Ba2ReO3N (Cmcm) by ML-r2SCAN -> estimated electronic band gap 0.00 eV
Ga3MnSb4 (Cm) by ML-r2SCAN -> estimated electronic band gap 0.00 eV